Predictions of a model fitted to DFT for real and hypothetical materials (not simulated directly)

orthorhombic Zn2Cr3InO8 in Ima2, No. 46, 300 K by ML-r2SCAN+U → lattice thermal conductivity κ_pure of isotopically pure material 23.9 W m⁻¹ K⁻¹